Co1.7Pd0.98O0.02 — ML-estimated elastic constant C11: 337 gigapascals